Predictions of a model fitted to DFT for materials that may not exist (not calculations)

Q: What does ML-r2SCAN+U give for Lu3FeZr4O14 (R-3m)?
A: The mean sound speed is 4.15 km/s.

Q: What does ML-DFT-r2SCAN give for tetragonal La4Ni3RuSi4 (P-4m2, no. 115)?
A: The mean sound speed is 2.46 km/s.

Q: What does ML-DFT-r2SCAN give for orthorhombic ZrIrZn2 (Pmmn, no. 59)?
A: The mean sound speed is 2.64 km/s.

Q: What does ML-DFT-r2SCAN give for tetragonal Y2TiFe3 (P4/mmm, no. 123)?
A: The mean sound speed is 2.32 km/s.

Task: estimate the ML-DFT-r2SCAN result for YMg6Ti2W2 (F-43m).
Answer: mean sound speed 3.14 km/s

Q: What does ML-DFT-r2SCAN give for tetragonal AuIr2Zn5 (I4/mmm, no. 139)?
A: The mean sound speed is 2.40 km/s.

Q: What does ML-DFT-r2SCAN give for tetragonal Cu2WSn (I4/mmm, no. 139)?
A: The mean sound speed is 2.60 km/s.

Task: estimate the ML-DFT-r2SCAN result for tetragonal Hf2Pd9Ca (P4/mmm, no. 123).
Answer: mean sound speed 2.80 km/s

Task: estimate the ML-DFT-r2SCAN result for rhombohedral Y2MnCo3 (R-3m, no. 166).
Answer: mean sound speed 2.52 km/s

Q: What does ML-DFT-r2SCAN give for orthorhombic BaLaAl2 (Pmn21, no. 31)?
A: The mean sound speed is 2.35 km/s.

Q: What does ML-DFT-r2SCAN give for tetragonal Sn8Ru (I4/mmm, no. 139)?
A: The mean sound speed is 1.73 km/s.

Q: What does ML-DFT-r2SCAN give for tetragonal PdRhAgGa2 (P4/nmm, no. 129)?
A: The mean sound speed is 2.35 km/s.